Machine-learning estimates, not calculations

P63/mmc Hf(0001) on I4/mcm Co2B(211) / surrogate r2SCAN+rVV10 / interface separation energy 5.16 J m⁻²
trigonal Pd<sub>3</sub>P<sub>2</sub>S<sub>8</sub>(0001) covered by body-centered cubic Nb(110) / surrogate r2SCAN+rVV10 (remark: this method failed a lab check: work of separation) / interface separation energy 2.33 J m⁻²
orthorhombic SiS<sub>2</sub>(010) covered by cubic HoTe(100) / surrogate r2SCAN+rVV10 (remark: this method failed a lab check: work of separation) / interface separation energy 0.4 J m⁻²
P4/mmm CuAu(001) on Cmcm HfSi2(021) / surrogate r2SCAN+rVV10 / interface separation energy 3.2 J m⁻²
tetragonal Sn(100) covered by rhombohedral B<sub>13</sub>C<sub>2</sub>(01-12) / surrogate r2SCAN+rVV10 / interface separation energy 1.9 J m⁻²
TiSi<sub>2</sub>(010) (Cmcm) covered by orthorhombic NiGe(001) / surrogate r2SCAN+rVV10 / interface separation energy 2.86 J m⁻²
interface between Sn(100) and Ta<sub>2</sub>B(101) / surrogate r2SCAN+rVV10 (remark: this method has passed no lab check, and failed one on pairs that react) / work of interfacial separation per unit area 2.96 J m⁻²
cubic AlAs(110) covered by rhombohedral PdCoO<sub>2</sub>(01-12) / surrogate r2SCAN+rVV10 (remark: this method failed a lab check: work of separation) / interface separation energy 1.27 J m⁻²
cubic BP(110) covered by body-centered cubic W(111) / surrogate r2SCAN+rVV10 (remark: this method failed a lab check: work of separation) / interface separation energy 3.11 J m⁻²
rhombohedral LiRhO<sub>2</sub>(0001) covered by orthorhombic YCrO<sub>3</sub>(110) / surrogate r2SCAN+rVV10 / interface separation energy 1.33 J m⁻²
cubic Ge(100) covered by hexagonal Tc(10-10) / surrogate r2SCAN+rVV10 (remark: this method failed a lab check: work of separation) / interface separation energy 3.03 J m⁻²
P63/mcm Hf5Si3(0001) on R-3m YOF(0001) / surrogate r2SCAN+rVV10 (remark: this method failed a lab check: work of separation) / interface separation energy 0.97 J m⁻²
P63/mmc AuSn(10-11) on I4/m Ti4O5(100) / surrogate r2SCAN+rVV10 / interface separation energy 2.13 J m⁻²
cubic ErSb(100) covered by orthorhombic ZrPtGe(100) / surrogate r2SCAN+rVV10 / interface separation energy 2.18 J m⁻²
orthorhombic TiSi(110) covered by tetragonal Sn(100) / surrogate r2SCAN+rVV10 / interface separation energy 1.71 J m⁻²
cubic MgAg(110) covered by cubic Cu<sub>3</sub>Au(111) / surrogate r2SCAN+rVV10 / interface separation energy 2.6 J m⁻²
Fd-3m YPt2(111) on I4/mmm Gd2BiO2(001) / surrogate r2SCAN+rVV10 / interface separation energy 3.01 J m⁻²
Pnma PdSi(101) on P6/mmm YSi2(11-20) / surrogate r2SCAN+rVV10 / interface separation energy 2 J m⁻²
tetragonal Nb<sub>21</sub>S<sub>8</sub>(100) covered by trigonal Sc<sub>2</sub>C(0001) / surrogate r2SCAN+rVV10 / interface separation energy 2.79 J m⁻²
orthorhombic Sr<sub>2</sub>Ta<sub>2</sub>O<sub>7</sub>(010) covered by cubic TiIr<sub>3</sub>(110) / surrogate r2SCAN+rVV10 (remark: this method failed a lab check: work of separation) / interface separation energy 1.62 J m⁻²
Cmcm LaRh(010) on Fm-3m CeO2(111) / surrogate r2SCAN+rVV10 (remark: this method failed a lab check: work of separation) / interface separation energy 1.55 J m⁻²
A15 Nb<sub>3</sub>Au(100) covered by tetragonal CuAu(001) / surrogate r2SCAN+rVV10 / interface separation energy 4.26 J m⁻²
antifluorite Rh<sub>2</sub>P(111) covered by hexagonal NiAs(10-11) / surrogate r2SCAN+rVV10 / interface separation energy 2.64 J m⁻²
hexagonal Mg(0001) covered by cubic Cu<sub>3</sub>Au(100) / surrogate r2SCAN+rVV10 / interface separation energy 2.55 J m⁻²
face-centered cubic Ac(100) covered by cubic NbO(100) / surrogate r2SCAN+rVV10 / interface separation energy 2.35 J m⁻²
P4/mmm SrNb4O6(001) on R-3m GaGeTe(0001) / surrogate r2SCAN+rVV10 (remark: this method failed a lab check: work of separation) / interface separation energy 0.71 J m⁻²
P21/m NbSe3(10-1) on Fm-3m HfO2(110) / surrogate r2SCAN+rVV10 (remark: this method failed a lab check: work of separation) / interface separation energy 0.43 J m⁻²
orthorhombic YF<sub>3</sub>(010) covered by tetragonal MnPd(101) / surrogate r2SCAN+rVV10 (remark: this method failed a lab check: work of separation) / interface separation energy 0.52 J m⁻²
tetragonal Ni<sub>2</sub>B(211) covered by hexagonal Ru(0001) / surrogate r2SCAN+rVV10 / interface separation energy 4.94 J m⁻²
Cu(001) on TaN(10−11) (ε-TaN structure) / surrogate r2SCAN+rVV10 (remark: this method has passed no lab check, and failed one on pairs that react) / work of interfacial separation per unit area 2.85 J m⁻²
rhombohedral BiI<sub>3</sub>(01-12) covered by orthorhombic NbB(111) / surrogate r2SCAN+rVV10 (remark: this method failed a lab check: work of separation) / interface separation energy 1.63 J m⁻²
cubic CdF<sub>2</sub>(111) covered by cubic Nb<sub>3</sub>Ge(111) / surrogate r2SCAN+rVV10 (remark: this method failed a lab check: work of separation) / interface separation energy 1.6 J m⁻²